{"formula": "In(NO3)3", "sg": "Cc", "case": "F on O's site", "xc": "ML-DD-RSH-CAM", "remark": "further charges may be stable", "E(0/+1) - E_VBM [eV]": 3.8}